These calculated values have been blurred a little, so none is exact.

Using approximate HSE06, we find that the association energy for neutral defects (> 0 is attractive) for the (Ti_Ga–Zn_Ga) defect complex in beta-Ga2O3 (C2/m) is 2.99 eV.
For the (F_O–P_Si) defect complex in alpha-quartz SiO2 (remark: the host may rearrange around F_O(0)), the association energy for neutral defects (> 0 is attractive) expected from approximate HSE06 is 5.0 eV.
Note on the (C_As–Te_As) defect complex in cubic GaAs: association energy for neutral defects (> 0 is attractive) with approximate HSE06 is 1.8 eV.
[approximate HSE06] The association energy for neutral defects (> 0 is attractive) for the (Ta_Hf–H_i) defect complex in monoclinic HfO2 is about 2.5 eV.
This section concerns the (Al_Ga–Al_Ga) defect complex in hexagonal GaN, whose association energy for neutral defects (> 0 is attractive) in approximate HSE06 is about -0.57 eV.
What does approximate HSE06 give for the association energy for neutral defects (> 0 is attractive) of the (Si_Hf–Si_Hf) defect complex in polar orthorhombic HfO2 (Pca21)? about 0.9 eV.
Using approximate HSE06, we find that the association energy for neutral defects (> 0 is attractive) for the (Ge_Si–N_i) defect complex in c-Si is 0.3 eV.
For a system consisting of the (Hf_Zr–F_i) defect complex in monoclinic ZrO2 (P21/c) (remark: Hf_Zr–F_i can rearrange into a lower defect; the host may rearrange around F_i(0); F_i can rearrange into a lower defect), the approximate HSE06 association energy for neutral defects (> 0 is attractive) is 0.4 eV.
